Predictions of a model fitted to DFT for real and hypothetical materials:

ML-DFT-r2SCAN gives Ni3Ta2O8 in C2/m an α_e of 19.7 Å³ per formula unit. ML-r2SCAN and r2SCAN+rVV10 gives PoOI2 in C2 an α_e of 20.7 Å³ per formula unit. ML-DFT-r2SCAN predicts that Fe2O2S in C2/m has an α_e of 10.7 Å³ per formula unit. ML-DFT-HSE06 gives CuWS4 (copper tungsten sulfide) in P-1 an α_e of 20.1 Å³ per formula unit. ML-DFT-HSE06 gives HfMn6V6O23 (hafnium manganese vanadium oxide) in P4/m an α_e of 55.2 Å³ per formula unit. ML-DFT-HSE06 predicts that Pb2OsO6 (lead osmium oxide) in P2_1/c has an α_e of 21.8 Å³ per formula unit. ML-r2SCAN and HSE06 gives BeCu3Ga2As2O12 in Pc an α_e of 23.6 Å³ per formula unit. ML-DFT-HSE06 predicts that Sr2AuF6 in Cmce has an α_e of 10.8 Å³ per formula unit. ML-DFT-HSE06 gives Na2YO4 (sodium yttrium oxide) in I4_1/a an α_e of 9.4 Å³ per formula unit. ML-DFT-HSE06 gives BaCuCrF6 (barium copper chromium fluoride) in P2_1/m an α_e of 10.7 Å³ per formula unit. ML-DFT-HSE06 gives Rb6O2BrCl in Cmmm an α_e of 26.9 Å³ per formula unit. ML-DFT-HSE06 gives Cs6Sr6Ni5S9O33 in P-1 an α_e of 68 Å³ per formula unit. ML-DFT-HSE06 predicts that LiAt in F-43m has an α_e of 7.5 Å³ per formula unit. ML-DFT-HSE06 gives CuLiCO3 in P2_1/c an α_e of 6.12 Å³ per formula unit. ML-DFT-r2SCAN predicts that Y2GaVO7 (yttrium gallium vanadium oxide) in P2_1/c has an α_e of 17.2 Å³ per formula unit. ML-DFT-r2SCAN gives CdPtF6 in R-3 an α_e of 9.9 Å³ per formula unit. ML-DFT-r2SCAN predicts that YAg3S3 (yttrium silver sulfide) in R-3 has an α_e of 24.2 Å³ per formula unit. ML-DFT-r2SCAN gives BiSnF7 in P21/c an α_e of 11.5 Å³ per formula unit. ML-DFT-r2SCAN gives Cd2As6P4Pt6O33 in C2/c an α_e of 63.1 Å³ per formula unit. ML-DFT-r2SCAN gives Rb2Ba2TeSeF2 in P4mm an α_e of 27.2 Å³ per formula unit. ML-DFT-r2SCAN gives La3SbO3 in C2/m an α_e of 26.6 Å³ per formula unit. ML-DFT-r2SCAN gives GaY2PO7 in Imma an α_e of 13.6 Å³ per formula unit. ML-r2SCAN and r2SCAN+rVV10 gives TlKSiTe2S in C2/m an α_e of 30.6 Å³ per formula unit. ML-DFT-HSE06 gives AgSbF6 in P4_2/mcm an α_e of 8.1 Å³ per formula unit.